Rough figures, taken from calculations and perturbed at random

monoclinic HfO2, S occupying one O site paired with the Sc-on-Hf substitution at nearest-neighbour distance | approximate HSE06 (remark: a level of S_O–Sc_Hf may be missing) | binding energy with pair and constituents neutral 1.32 eV
SiC (P63mc), interstitially diffusing F in charge state +1, 4H | approximate r2SCAN | rate-limiting migration barrier (within the (0 0 1) plane) 1.71 eV